Properties predicted by machine learning

Q: What does ML-r2SCAN give for the (10-12) face of Al2(HPO3)3 (aluminum phosphite) (space group P63/m, no. 176)?
A: The surface energy per unit area is 0.6 J/m^2.

Task: estimate the ML-r2SCAN result for the (100) face of Ga2O3 (gallium oxide) (space group Imm2, no. 44) (from the bulk band edges).
Answer: VBM depth below vacuum 7.6 eV

Q: What does ML-r2SCAN+rVV10 give for AsBiSe3 (11-2) (space group C2/m, no. 12) (from the bulk band edges)?
A: The VBM depth below vacuum is 5.2 eV.

Task: estimate the ML-r2SCAN result for Al2MnTa (space group P4mm, no. 99).
Answer: unscreened plasma frequency 3.2 eV

Q: What does ML-RPBE give for MgZn (10-10) (space group P63/mmc, no. 194)?
A: The E_ads of OOH (RPBE) is 2.3 eV.

Task: estimate the ML-r2SCAN with HSE06 band edges result for ScRh3 on an InP(001) substrate (remark: this method failed a lab check).
Answer: n-type Schottky barrier 0.3 eV

Q: What does ML-r2SCAN give for AuPt2Zr2 (space group P4/mbm, no. 127)?
A: The K_0 is 174 GPa.

Task: estimate the ML-r2SCAN+rVV10 with HSE06 band edges result for Pd4S(001) [P-421c]/PbTiO3(100) [P4mm] (remark: this method failed a lab check).
Answer: n-type Schottky barrier 1.0 eV